Estimated by a model fitted to DFT

estimated DFT-HSE06 predicts that As on O's site next to Si on Hf's site in monoclinic HfO2 (space group P21/c) has a binding energy (positive if they attract) (between neutral defects) of 1.93 eV.

ML-estimated DFT-HSE06 gives F at the C position paired with I at the Si position in 4H-SiC a binding energy (positive if they attract) (Fermi level at the valence band's top) of -1.63 eV.